Task: estimate the ML-r2SCAN with spin–orbit coupling result for MgTiMoO6 [P-31c].
Answer: r2SCAN gap with the coupling 2.59 eV

Task: estimate the ML-r2SCAN with spin–orbit coupling result for CaAs2O4 [P4_2/mbc, no. 135].
Answer: r2SCAN gap with the coupling 3.73 eV